Machine-learning estimates, not calculations

CoGa$_{3}$ (111) [P4$_{2}$/mnm]/Co (111) [Fm$\bar{3}$m] interface
functional: ML-estimated r2SCAN+rVV10
work of separation: 3.2 J/m²